(10-1) Mg2 O6 Ta1 Y1 surface (P21/c, no. 14), from the bulk band edges | ML-HSE06 | E_vac − E_VBM: 7.65 eV